These calculated values have been blurred a little, so none is exact

We ran approximate HSE06 on the nearest-neighbour configuration of the V_O defect and a single C atom replacing O in monoclinic HfO2 (remark: C_O–v_O(+6) may not be converged) and found that its pair binding energy at total charge +6 is -0.41 eV.
We ran approximate HSE06 on P at a site normally held by N directly beside C at a site normally held by N in wurtzite GaN and found that its binding energy for C_N(0) + P_N(0) → C_N–P_N(0) is 0.66 eV.